Estimates for ideal, clean interfaces

ML-r2SCAN+rVV10 predicts that rhombohedral As(0001)/hexagonal V$_2$AlC(10$\bar{1}$0) has a work of separation per unit area of 1.01 J/m^2.

ML-r2SCAN+rVV10 gives tetragonal ZrSiS(001)/cubic FeRh(100) a work of separation per unit area of 2.1 J/m^2.

ML-r2SCAN+rVV10 gives Fd-3m LaRh2(100) on I-42m Cu2ZnGeS4(001) (remark: this method failed a lab check: work of separation) a work of separation per unit area of 2.17 J/m^2.

ML-r2SCAN+rVV10 predicts that P63/mmc Ti(0001) on Cmcm DyCl3(021) (remark: this method failed a lab check: work of separation) has a work of separation per unit area of 1.15 J/m^2.

ML-r2SCAN+rVV10 gives orthorhombic PtGe$_2$(110)/tetragonal Y$_2$BiO$_2$(103) a work of separation per unit area of 1.09 J/m^2.

ML-r2SCAN+rVV10 predicts that Pm-3m YPt3(100) on C2/m Sr2Ru3O10(10-1) has a work of separation per unit area of 3.59 J/m^2.

ML-r2SCAN+rVV10 predicts that cubic KHgF$_3$(110)/rhombohedral Ca$_2$PI(10$\bar{1}$4) has a work of separation per unit area of 1.51 J/m^2.

ML-r2SCAN+rVV10 predicts that the Zr(0001)–YF$_3$(010) interface (remark: this method failed a lab check: a work of adhesion's change between two substrates) has an interface separation energy of 0.79 J/m^2.

ML-r2SCAN+rVV10 gives full-Heusler Co$_2$FeAl(111)/cubic Ge(100) (remark: this method failed a lab check: work of separation) a work of separation per unit area of 3.52 J/m^2.

ML-r2SCAN+rVV10 gives antifluorite Rh$_2$P(111)/cubic LuRh$_2$(111) a work of separation per unit area of 3.45 J/m^2.

ML-r2SCAN+rVV10 gives hexagonal La$_{10}$Si$_8$O$_3$(10$\bar{1}$0)/hexagonal Ru(10$\bar{1}$0) a work of separation per unit area of 3.87 J/m^2.

ML-r2SCAN+rVV10 predicts that Pm-3m ThRh3(100) on Fm-3m VN(100) has a work of separation per unit area of 3.64 J/m^2.

ML-r2SCAN+rVV10 predicts that D03 LaMg$_3$(110)/spinel MgSc$_2$S$_4$(110) (remark: this method failed a lab check: work of separation) has a work of separation per unit area of 1.28 J/m^2.

ML-r2SCAN+rVV10 gives tetragonal CuMnAs(100)/hexagonal InN(11$\bar{2}$0) (remark: this method failed a lab check: work of separation) a work of separation per unit area of 1.83 J/m^2.

ML-r2SCAN+rVV10 predicts that Fm-3m Au(111) on P-3m1 CaCd2As2(0001) (remark: this method failed a lab check: work of separation) has a work of separation per unit area of 1.27 J/m^2.

ML-r2SCAN+rVV10 predicts that TiSi$_2$(111) (Fddd)/cubic SnTe(111) (remark: this method failed a lab check: work of separation) has a work of separation per unit area of 0.8 J/m^2.

ML-r2SCAN+rVV10 predicts that cubic Ca(110)/rhombohedral TiNb$_3$O$_6$(10$\bar{1}$1) (remark: this method failed a lab check: work of separation) has a work of separation per unit area of 1.9 J/m^2.

ML-r2SCAN+rVV10 predicts that MAX-phase Ti$_2$GaN(0001)/rhombohedral Sb(0001) has a work of separation per unit area of 2.14 J/m^2.

ML-r2SCAN+rVV10 predicts that Fm-3m Au(110) on C2/c Ta6S(001) has a work of separation per unit area of 4.5 J/m^2.

ML-r2SCAN+rVV10 gives face-centered cubic Al(100)/cubic Ti$_2$C(100) a work of separation per unit area of 2.77 J/m^2.

ML-r2SCAN+rVV10 gives cubic LaMg(100)/orthorhombic Ni$_2$Si(100) a work of separation per unit area of 3.33 J/m^2.

ML-r2SCAN+rVV10 predicts that face-centered cubic Au(111)/inverse perovskite Ti$_3$AlN(110) has a work of separation per unit area of 4.14 J/m^2.

ML-r2SCAN+rVV10 predicts that C2/m TaTe2(20-1) on Pm-3m LaSn3(100) has a work of separation per unit area of 1.09 J/m^2.

ML-r2SCAN+rVV10 predicts that P42/mnm TiO2(110) on Cccm SrGa2Te4(110) has a work of separation per unit area of 0.57 J/m^2.